A fitted model's guesses for known or invented materials.

When As4 O12 W1 (C2/c) is calculated with ML-r2SCAN+U, the estimated V(∂E$_{g}$^dir/∂V) is -0.50 eV.
We ran an ML model of an independent-particle absorption spectrum (r2SCAN, shifted to HSE06's gap) on Ge1 Li6 O8 P3 (Imm2) and found that its Δn(589 nm) is 0.63.